formula, symmetry, theory, remark, result
AlAs0.875Sb0.125/GaAs0.6875Sb0.3125 on Al0.4375Ga0.5625As(001), -, ML-HSE06 + spin-orbit coupling, this method failed a lab check, ΔEc (GaAs0.6875Sb0.3125 relative to AlAs0.875Sb0.125) 0.0 eV
Ga14ZnSiSb16, "C2221, No. 20", ML-HSE06, -, predicted bandgap energy 0.8 eV